NbZn$_5$SbIr (P6$_3$/mmc, hexagonal) | ML-r2SCAN meta-GGA | reflection dip wavelength λ$_{dip}$: 485 nm
Tc4Fe3In2 (Pbca) | ML-r2SCAN meta-GGA | energy of the lowest non-ferromagnetic order relative to the ferromagnetic state: -30 meV per magnetic atom